# Properties predicted by machine learning for possibly hypothetical materials (not first-principles results)

ML-r²SCAN gives Ag40TiSi7O32 (space group Cm) an estimated band-gap energy of 0.4 eV.